Surrogate-model predictions

When the 413 MAX phase AlTi4N3(0001)/cubic C(110) interface is calculated with surrogate r2SCAN+rVV10 (remark: this method failed a lab check: work of separation), the interface separation energy is 6.8 J m⁻².

We ran surrogate r2SCAN+rVV10 on I4/mmm TiGa3(001) on Cmcm Pd3S(110) and found that its interface separation energy is 3.1 J m⁻².

When I4/mmm Ba2HfS4(001) on Fm-3m K2Te(110) is calculated with surrogate r2SCAN+rVV10, the interface separation energy is 0.3 J m⁻².

We ran surrogate r2SCAN+rVV10 on the cubic Ir(100)/orthorhombic Ti6Ge5(010) interface and found that its interface separation energy is 5.2 J m⁻².